Calculated results with some random noise added

When the 1NN complex of one Cl atom in place of a host S atom with the S vacancy in bulk 2H-WS2 is calculated with approximate HSE06, the transition level below conduction band (+1/0) is 1.07 eV.

We ran approximate HSE06 on Si on Zr's site next to Ta on Zr's site in monoclinic ZrO2 (remark: some electrons of Si_Zr–Ta_Zr(-2) may be the host's own) and found that its energy of the -1/-2 transition below the conduction band bottom is 0.17 eV.